Surrogate-model predictions

According to surrogate HSE06, Cd substituting for Sn paired with a Sb atom occupying a Sn site in rutile SnO2 has an energy lowering upon pairing, Cd_Sn(0) + Sb_Sn(+1) → Cd_Sn–Sb_Sn(+1) of 0.26 eV.
According to ML-HSE06, a nearest-neighbor pair of W replacing a Zr atom and Sb substituting for Si in zircon (ZrSiO4) has a binding energy (positive if they attract) (between neutral defects) of 0.63 eV.
At the ML-HSE06 level, the Na_Hf-Si_Hf pair in monoclinic HfO2 (P21/c) (remark: shallow levels aren't counted) shows a transition level above valence band (+1/0) of 0.69 eV.
At the surrogate HSE06 level, Sr migration by the interstitial mechanism in Y3Al5O12 (Ia-3d) (garnet, charge +2) shows a hopping barrier for long-range diffusion of 1.05 eV.
At the surrogate HSE06 level, the nearest-neighbour configuration of the Se_O substitutional defect and the S_O substitutional defect in alpha-quartz SiO2 (P3221) shows a fixed-charge binding energy (q = +2) of 0.76 eV.
At the ML-HSE06 level, a Na_Al substitution beside B in place of one Al atom in wurtzite AlN (P63mc) (remark: shallow levels aren't counted) shows a +1/0 level, VBM-referenced of 0.63 eV.
According to ML-predicted r2SCAN, migration of interstitial nitrogen in Ga2O3 (C2/m) (β-phase, charge -1) has an energy barrier for diffusion (excluding formation) of 1.31 eV.
According to ML-predicted HSE06, a nearest-neighbor pair of a gallium atom occupying a carbon site and bismuth on the carbon site in 3C-SiC (F-43m) has a complex binding energy, Bi_C(+1) + Ga_C(0) → Bi_C–Ga_C(+1) of 0.43 eV.